Estimated by a model fitted to DFT

[ML-estimated r2SCAN] Si in Fd-3m, C migration by the vacancy mechanism, diamond-cubic, on Si's site, paired with a vacancy of Si, charge -1: energy barrier for diffusion (excluding formation) = 2.62 eV
[estimated HSE06] HfZrO4 in Pc, extra Co atom between lattice sites and Li at a site normally held by Hf on neighbouring sites, an ordered alloy: binding energy when E_F lies at the host's own trapped hole's level = 1.21 eV
[ML-predicted HSE06] 4H-SiC, Cl on the C sublattice next to Sn at a site normally held by C: binding energy for all-neutral constituents = 0.17 eV
[surrogate HSE06] CuAu-I ordered InGaAs2 in P-4m2, nearest-neighbour pair of Ca substituting for In and Be occupying one In site, an ordered alloy: binding energy for all-neutral constituents = 0.1 eV
[ML-predicted HSE06] wurtzite GaN, Mg on Ga's site next to Ta on Ga's site: binding energy of the +1 complex = 1.04 eV
[estimated HSE06] zinc-blende InP in F-43m, interstitial Mn next to interstitial O (remark: shallow levels aren't counted): transition level for +2/+1 relative to the VBM = 0.42 eV
[estimated HSE06] bulk 2H-WS2, Se-on-S substitution and the O-on-S substitution side by side: complex binding energy with E_F at mid-gap = 0.01 eV
[ML-HSE06] wurtzite AlN, Fe on Al's site next to interstitial N: fixed-charge binding energy (q = -4) = -0.54 eV
[ML-estimated HSE06] hexagonal BN, 1NN complex of one Si atom in place of a host B atom with one Ge atom in place of a host B atom: binding energy (Fermi level at mid-gap) = 0.07 eV
[estimated HSE06] bulk 2H-WSe2, C_Se-Mo_W complex (remark: shallow levels aren't counted): 0/-1 level relative to the VBM = 0.5 eV
[surrogate HSE06] wurtzite ZnO, nearest-neighbor pair of a missing Zn atom and Ca on the Zn site: binding energy of the neutral pair = 0.41 eV
[surrogate HSE06] alpha-quartz GeO2, 1NN complex of the Ta_Ge substitutional defect with a single Be atom replacing Ge: complex binding energy with E_F at the conduction band's bottom = 1.5 eV